Calculated results with some random noise added

Calculations on the 0 state of C substituting O and migrating via a O vacancy in bixbyite Sc2O3 with approximate r2SCAN yield a diffusion barrier (in all three dimensions) of 2.15 eV.

With approximate r2SCAN, we obtain for Sc(Mg) diffusing via V(Mg) with charge -1 in MgO (Fm-3m) (rock-salt) a migration enthalpy (in all three dimensions) of 2.92 eV.

Calculations on the Cl_O-V_O pair, q = +1 in ZrSiO4 (zircon-type) with approximate HSE06 (remark: At the highest saddle the closed shell isn't the lowest electronic state) yield an activation energy for migration (in all three dimensions) of 4.42 eV.

With approximate HSE06, we obtain for the interstitial W atom carrying total charge +6 in tetragonal SrTiO3 (remark: In r2SCAN a form with the displaced host atom further from the guest, or the host further rearranged, lies up to 0.1 eV below the lowest compact form) a kinetic barrier to long-range diffusion (in all three dimensions) of 3.42 eV.

Calculations on interstitial O atoms in Ta (bcc) with approximate r2SCAN yield a migration barrier (in all three dimensions) of 1.1 eV.

Calculations on the Pt_Ni–V_Ni complex in Ni (Fm-3m) (fcc) with approximate r2SCAN yield a diffusion barrier (in all three dimensions) of 1.22 eV.

Calculations on Au in interstitial configuration, q = +1 in Si3N4 (P63/m) (β-phase) with approximate HSE06 yield a migration barrier (along [0 0 1]) of 0.63 eV.

Calculations on interstitial H atoms [-1] in Hf0.5Zr0.5O2 in hafnia's polar orthorhombic form, with Hf and Zr in alternate (001) planes with approximate r2SCAN yield a migration barrier (along [0 0 1]) of 0.61 eV.

Calculations on K interstitial [+1] in InGaAs2 (P-4m2) (ordered zinc-blende) with approximate r2SCAN yield a migration energy (in all three dimensions) of 0.94 eV.

Calculations on vacancy-assisted Ru on Ti sites (with V_Ti) in rock-salt TiN with approximate r2SCAN (remark: The lowest form has the vacancy as far from the guest as the definition allows, so they may repel, and be kept together only by the definition) yield a migration barrier (in all three dimensions) of 3.93 eV.

With approximate HSE06, we obtain for interstitially diffusing P carrying total charge -1 in ZnTe (F-43m) (zinc-blende) (remark: The final single points moved r2SCAN's barrier by -0.15 eV, so it depends on the k-points, or on which electronic state a run finds) a migration energy (at least along [1 0 -1]) of 0.74 eV.

With approximate r2SCAN, we obtain for vacancy-mediated S diffusion in Ga2O3 (C2/m) (β-phase, on O's site, paired with a vacancy of O, charge 0) an activation energy for migration (along [0 1 0]) of 3.31 eV.